Machine-learning estimates, not calculations

crystal & functional & remark & interfacial work of separation [J/m²] \\
\hline
Pm-3m ErMg(100) on R-3 MnTiO3(01-12) & surrogate r2SCAN+rVV10 & this method failed a lab check: work of separation & 3.09 \\